Estimates for ideal, clean interfaces

ML-r2SCAN+rVV10 gives ScSe (100)/Cu₃TaSe₄ (100) (remark: this method failed a lab check: work of separation) a work of separation of 1.19 J/m².